## Ba1 Co2 Ge1 O6 [I4/mmm, tetragonal]
ML-r2SCAN+U results
mean electron mass: 3.5 m_e

## K3IrO3 [Cmcm]
ML-r2SCAN meta-GGA results
mean electron mass: 11.1 m_e

## Au4 Be1 Pd5 [Cmmm, orthorhombic]
ML-r2SCAN meta-GGA results
estimated band gap: 0.00 eV

## ThHg2 [Cmcm], (010) surface
ML-r2SCAN+rVV10 results
work function: 3.92 eV

## gold in copper at 900 K
ML-r2SCAN meta-GGA results
free energy of segregation to grain boundaries: -0.32 eV

## Ge–Te–Se glass (22 at.% Ge, 61 at.% Te and 17 at.% Se)
ML-r2SCAN meta-GGA results
remark: a learned potential made the glass
static dielectric constant: 21.9

## Ca1 F10 Zn4 [I4₁/a, tetragonal]
ML-r2SCAN meta-GGA results
electronic permittivity: 2.39

## SrTaNiIr2 [I-4m2]
ML-r2SCAN meta-GGA results
plasma frequency: 3.44 eV

## Cu6ZnF12 [P-1]
ML-HSE06 hybrid DFT results
estimated band gap: 0.11 eV

## TmOs2 [P63/mmc], (10-14) surface
ML-RPBE results
adsorption energy of N2 by RPBE: -1.51 eV

## Nb1 Ru1 Ta6 [I4/mmm, tetragonal]
ML-r2SCAN meta-GGA results
energy of formation: -0.16 eV/atom

## In₀.₅₆₂₅Ga₀.₄₃₇₅As₀.₅Sb₀.₅/In₀.₇₅Al₀.₂₅As₀.₅Sb₀.₅ heterojunction on a (001) InP substrate
ML-HSE06 + spin-orbit coupling results
remark: this method failed a lab check
hole barrier from the first layer into the second: 0.05 eV

## Rh1 Zr3 [Cmcm, orthorhombic]
ML-r2SCAN meta-GGA results
plasma frequency: 2.93 eV

## Be1 Ca1 Sb4 Si2 [I4̄, tetragonal], antimony vacancy defect
ML-HSE06 hybrid DFT results
remark: further charges may be stable
transition level above valence band (0/-1): 0.32 eV

## Si-Sc-O-N glass (cation ratio Si:Sc = 86:14, N/(N+O) = 0.34)
ML-HSE06 hybrid DFT results
remark: a learned potential made the glass
estimated gap with tail states: 4.29 eV

## B1 Co1 (100) surface [Cmcm, orthorhombic]
ML-r2SCAN meta-GGA results
work function: 4.78 eV